At the ML-DD-RSH-CAM level, F_{S} in thallium scandium uranium sulfide (Tl2Sc2US6) in C2/m (remark: further charges may be stable) shows an E(0/+1) - E_VBM of 1.81 eV.